compound  space group  theory  estimated E_g^dir [eV]
Ca3ZnSi2  P21/c  ML-DFT-HSE06  0.7
In7CaTe5F23  #2  ML-DFT-HSE06  1.8
YIn2N3  #58  ML-DFT-HSE06  1.6
CsCu3TiS4  #11  ML-DFT-r2SCAN  1.8
SrMgMnCrN4  #2  ML-DFT-r2SCAN  0.6
CaY2O4  #62  ML-DFT-HSE06  5.2
C4H6CoN14  P-1  ML-r2SCAN+rVV10  1.2
BeZnSn2As4  #121  ML-r2SCAN+rVV10  0.5
K2MgGeTe2Se2  #5  ML-HSE06+D3  2.2
ScV3Sb2(PO4)6  #1  ML-r2SCAN+U  1.2
C8H20O2Ni2  #2  ML-DFT-HSE06  4.2
K4Tl6Ge5O15  #194  ML-DFT-PBEsol  2.3
Cd2Ge2AsP3  #2  ML-DFT-HSE06  1.3
Hg3HfTe2Cl6  #14  ML-DFT-HSE06  3.6
BeAlAsSe  #29  ML-DFT-HSE06  3.0
RbNaY2O4  #194  ML-DFT-r2SCAN  4.5
CaYV2O6  #4  ML-DFT-HSE06  1.8
BaSb2Se4  #63  ML-DFT-HSE06  0.5
Y4O5Se  #164  ML-DFT-r2SCAN  2.7
Y2OS2  #73  ML-DFT-HSE06  3.2
Be6BPO4N4  #31  ML-r2SCAN+rVV10  5.9
Sr3SnO5  #15  ML-DFT-r2SCAN  3.2
LaBr2Cl  #12  ML-DFT-HSE06  5.1
C22H14N4O4  #2  ML-r2SCAN+rVV10  2.2